{"formula": "MgZn4C2N6", "sg": "C2", "xc": "ML-r2SCAN", "Debye temperature Θ_D based on the mean phonon frequency ⟨ω⟩ [K]": 934}
{"formula": "Hf2RhIr", "sg": "P4/mmm", "xc": "ML-r2SCAN", "inverse volume compressibility [GPa]": 204}
{"formula": "Os(0001) on SrMoO4(001) (scheelite structure)", "xc": "ML-r²SCAN+rVV10", "interface distance d_int [Å]": 1.99}
{"formula": "Li8NiO6", "sg": "P63cm", "xc": "ML-r²SCAN+U", "Poisson ratio (ν)": 0.239}
{"formula": "Al4Mn8Rh", "sg": "C2/m", "xc": "ML-r2SCAN", "saturation magnetization [T]": 0.007}
{"formula": "Ag2CdSiTe2Se2", "sg": "C2", "case": "Fe_Cd, under the most favorable growth conditions for the defect", "xc": "ML-r²SCAN+rVV10 with HSE06 band edges", "remark": "further charges may be stable", "defect formation energy of the 0 charge state for E_F at the valence band edge [eV]": 0.35}
{"formula": "Al6Fe3Ag6Sn24Pd4", "sg": "C2/m", "xc": "ML-r²SCAN+rVV10", "spin polarisation of the current [%]": 22}
{"formula": "Ca3Al2As4", "sg": "C2/c", "case": "Si on Al's site", "xc": "ML-HSE06", "remark": "further charges may be stable", "E_c − ε(+/0) [eV]": 0.33}
{"formula": "AlSbO4", "sg": "Pbcn", "xc": "ML-r2SCAN", "phonon free energy at 100 K [meV/atom]": 83.7}
{"formula": "Rb3Li2CoMo4O16", "sg": "I-42d", "xc": "ML-r2SCAN", "phonon free energy at 600 K [meV/atom]": -83}
{"formula": "W(IO3)2", "sg": "Ccc2", "case": "at a temperature of 300 K", "xc": "ML-r2SCAN", "heat capacity at constant volume (C_v) [MJ/(m³ K)]": 2.06}
{"formula": "Sr7V4Pt12O41", "sg": "P-1", "xc": "ML-r2SCAN", "second-order elastic constant C33 [GPa]": 166}
{"formula": "Cs2Al2SSe3", "sg": "P1", "xc": "ML-r2SCAN", "total magnetic moment per atom [μB/atom]": 0.000}
{"formula": "Ag3BiTe4", "sg": "C2/m", "case": "neutral V_Te", "xc": "ML-r²SCAN+rVV10", "change in total cell magnetization due to one vacancy [μ_B]": -0.001}
{"formula": "TlSm(SeO3)2", "sg": "C2/c", "xc": "ML-r2SCAN", "hole density-of-states effective mass [m0]": 4.1}
{"formula": "SnBe2CoO4", "sg": "I-4", "xc": "ML-r²SCAN+U", "largest atom-resolved magnetic moment [μ_B]": 2.38}